La6Fe6Sn4Ge4C3 (space group P-4m2); ML-r2SCAN; plasma energy 1.50 eV
Hf5Si3 on H-terminated diamond(110); ML-r²SCAN with HSE06 band edges (remark: this method failed a lab check); φ$_{Bn}$ 4.89 eV
solid solution of nitrogen in copper at a temperature of 400 K; ML-r2SCAN; GB segregation free energy -0.68 eV
MgNP (space group P4$_{1}$2$_{1}$2); ML-r2SCAN; E$_{f}$ -0.69 eV per atom
Ni$_{3}$Pt$_{4}$Se$_{7}$ (space group I4mm); ML-r2SCAN; bulk elastic modulus 99 GPa
AgTiP$_{2}$S$_{6}$ (space group C2); ML-r²SCAN+rVV10; estimated band gap 0.56 eV
YPtAl$_{2}$ (space group Cmcm); ML-r2SCAN; E$_{f}$ -1.07 eV per atom
CuSbSe (space group P2$_{1}$3), Cu/Sb site exchange, charge: 0; ML-r2SCAN; formation energy of a close antisite pair 1.74 eV
Sr3CaO4 (space group Cmmm); ML-r2SCAN (remark: without LO-TO splitting); maximum zone-center phonon frequency (no LO-TO splitting) 446 cm-1
NbVO$_{5}$ (space group I$\bar{4}$), temperature: 300; ML-r2SCAN; average lattice thermal conductivity κ$_{L}$ at 300 K without isotope scattering (Boltzmann transport equation, r2SCAN) 3.8 W m-1 K-1
ZnGaAlS$_{4}$ (space group I$\bar{4}$), point defect $\mathrm{V_{S}}$; ML-r²SCAN+rVV10 with HSE06 band edges (remark: further charges may be stable); trap level E$_{t}$ − E$_{v}$ (0/-1) 3.08 eV
K2MnGeCl6 (space group P-1); ML-r²SCAN+U+rVV10; effective mass of holes 1.24 mₑ
1L WSSe (Se side down) in contact with Au(110); ML-r²SCAN+rVV10 with HSE06 band edges (remark: this method failed a lab check); φ$_{Bn}$ 0.90 eV
CsNdTe$_{2}$ (space group R$\bar{3}$m); ML-PBEsol; E$_{f}$ -1.42 eV per atom
ferroelectric orthorhombic HfO$_{2}$(100) on a zircon-type TaBO$_{4}$(110) substrate; ML-r²SCAN+rVV10 with HSE06 band edges; E$_{v}$(HfO$_{2}$) - E$_{v}$(TaBO$_{4}$) -0.07 eV
RePt$_{5}$Te$_{3}$Sb$_{3}$As$_{6}$ (space group P$\bar{3}$), (0001)-oriented surface; ML-r2SCAN; γ$_{surf}$ 0.86 J/m^2